Estimates for ideal, clean interfaces

* Zr(0001) on a MoO₃(100) (molybdite type) substrate: ML-estimated r²SCAN+rVV10 (remark: this method failed a lab check: a work of adhesion's change between two substrates) W_sep 4.87 J/m^2
* Fm-3m Ag(111) on Fm-3m YH2(110): ML-estimated r²SCAN+rVV10 W_sep 1.55 J/m^2
* Pm-3m TmAu(100) on Pnnm CrB4(100): ML-estimated r²SCAN+rVV10 W_sep 4.12 J/m^2
* AuSn(10-10) (P6₃/mmc)/SrS₂(112) (I4/mcm): ML-estimated r²SCAN+rVV10 (remark: this method failed a lab check: work of separation) W_sep 0.8 J/m^2
* P-4m2 InGaAs2(100) [zincblende (110)] on P42/mnm MgF2(110): ML-estimated r²SCAN+rVV10 W_sep 0.31 J/m^2
* Fm-3m Au(111) on Pnnm FeSe2(001): ML-estimated r²SCAN+rVV10 (remark: this method failed a lab check: work of separation) W_sep 1.3 J/m^2
* SrMg(111) (Pm-3m)/SrSn(001) (Cmcm): ML-estimated r²SCAN+rVV10 W_sep 1.18 J/m^2
* NiSi(001) (Pnma)/Ti₂InN(10-10) (P6₃/mmc): ML-estimated r²SCAN+rVV10 W_sep 2.18 J/m^2
* Tc(10-10) (P6₃/mmc)/MnSb(10-11) (P6₃/mmc): ML-estimated r²SCAN+rVV10 W_sep 3.34 J/m^2
* YSi₂(10-11) (P6/mmm)/K₂PtS₂(011) (Immm): ML-estimated r²SCAN+rVV10 (remark: this method failed a lab check: work of separation) W_sep 0.42 J/m^2
* Mo(111) (Im-3m)/Gd₃BiO₃(20-1) (C2/m): ML-estimated r²SCAN+rVV10 (remark: this method failed a lab check: work of separation) W_sep 2.93 J/m^2
* Fm-3m Ca(111) on P-3m1 MgAl2C2(0001): ML-estimated r²SCAN+rVV10 (remark: this method failed a lab check: work of separation) W_sep 0.85 J/m^2
* Tm(10-11) (P6₃/mmc)/Ni₃C(10-14) (R-3c): ML-estimated r²SCAN+rVV10 W_sep 4.43 J/m^2
* Sn(101) (I4₁/amd)/TaAs₂(20-1) (C2/m): ML-estimated r²SCAN+rVV10 W_sep 1.42 J/m^2
* Fddd BaAu2P4(011) on Pnnm OsSb2(010): ML-estimated r²SCAN+rVV10 W_sep 1.46 J/m^2
* Ni₂In₃(10-10) (P-3m1)/Ag₂BaS₂(10-11) (P-3m1): ML-estimated r²SCAN+rVV10 (remark: this method failed a lab check: work of separation) W_sep 1.06 J/m^2
* PtIn₂(110) (Fm-3m)/Cs(100) (Im-3m): ML-estimated r²SCAN+rVV10 W_sep 0.99 J/m^2
* I4/mcm Ta2Ni(101) on P21/c Ba2TiO4(001): ML-estimated r²SCAN+rVV10 (remark: this method failed a lab check: work of separation) W_sep 1.78 J/m^2
* PtSi(100) (Pnma)/MgGeP₂(001) (I-42d): ML-estimated r²SCAN+rVV10 (remark: this method failed a lab check: work of separation) W_sep 2.09 J/m^2
* Pt3Sn(111) on Sb2O3(100) (valentinite structure): ML-estimated r²SCAN+rVV10 (remark: this method failed a lab check: a work of adhesion's change between two substrates) W_sep 0.74 J/m^2
* C2/m Nb2Se(001) on I4/mmm TiGa3(001): ML-estimated r²SCAN+rVV10 W_sep 1.87 J/m^2
* Pm-3m RuAl(111) on P-6m2 WN(0001): ML-estimated r²SCAN+rVV10 W_sep 5.91 J/m^2
* Pnma Co2Si(101) on Pm-3m SmRh(110): ML-estimated r²SCAN+rVV10 W_sep 3.51 J/m^2
* I4/mcm CoSn2(110) on I4/m Nb5Se4(110): ML-estimated r²SCAN+rVV10 W_sep 1.05 J/m^2
* PbI₂(0001) (P6₃mc)/Te₄O₉(0001) (R-3): ML-estimated r²SCAN+rVV10 W_sep 0.22 J/m^2
* YGe(001) (Cmcm)/MnSb(10-11) (P6₃/mmc): ML-estimated r²SCAN+rVV10 W_sep 1.82 J/m^2
* Pm-3m VTc(110) on Pm-3m ScAl3(110): ML-estimated r²SCAN+rVV10 W_sep 4.19 J/m^2
* SrRuO₃(100) (Pnma)/PrHg(110) (Pm-3m): ML-estimated r²SCAN+rVV10 W_sep 3.38 J/m^2
* AcH₂(111) (Fm-3m)/TiB(001) (Pnma): ML-estimated r²SCAN+rVV10 W_sep 1.91 J/m^2
* KCl(100) (Fm-3m)/SiS₂(010) (Ibam): ML-estimated r²SCAN+rVV10 W_sep 0.16 J/m^2
* TiN(100) (Fm-3m)/CrB(010) (Cmcm): ML-estimated r²SCAN+rVV10 W_sep 5.64 J/m^2
* Ti₅Se₄(110) (I4/m)/Ta₃B₂(111) (P4/mbm): ML-estimated r²SCAN+rVV10 W_sep 2.59 J/m^2